These notes report only estimates from a machine-learned model of what the named methods would give, not calculations or measurements. Some random noise has been added.

Turning to the Al_i defect paired with an extra Li atom between lattice sites at nearest-neighbour distance in fluorite CeO2, the ML-estimated HSE06 binding energy (cost of moving the two defects far apart, all species neutral) amounts to 1.0 eV.
Note that the ML-estimated HSE06 pair dissociation energy (energy needed to split the neutral pair into isolated neutral defects) for a pair of adjacent defects in anatase TiO2 comprising one Ru atom in an interstitial position and the Si-on-O substitution is about 2.65 eV.
According to ML-estimated HSE06, the binding energy (neutral pair relative to its separate neutral parts, positive if bound) for a pair of adjacent defects in fluorite CeO2 comprising vanadium at an interstitial site and In on the Ce sublattice equals about 2.5 eV.
We consider an extra Ag atom between lattice sites and one Al atom in an interstitial position on neighbouring sites in SrTiO3 (I4/mcm), for which the ML-estimated HSE06 pairing energy (isolated neutral defects minus neutral pair, positive if bound) is 0.21 eV.
Checked the ML-estimated HSE06 defect-defect binding energy for Ti at an interstitial site directly beside the Sb_N substitutional defect in BN (P63/mmc) (remark: all defects neutral) and got about 0.69 eV.
For the pair dissociation energy (energy needed to split the neutral pair into isolated neutral defects) for a single Ni atom replacing Ti in the first coordination shell of one Ta atom in an interstitial position in rutile TiO2, the ML-estimated HSE06 value is 4.9 eV.
Here the defect binding energy (pair and separate parts all uncharged, positive means bound) for one F atom in place of a host O atom with Co at an interstitial site as its nearest neighbour in SnO2 is given by ML-estimated HSE06 as -0.2 eV.
ML-estimated HSE06 association energy (energy released on pairing, with all species neutral) for Ru at an interstitial site with one Al atom in an interstitial position as its nearest neighbour in CeO2 (Fm-3m): 0.7 eV.
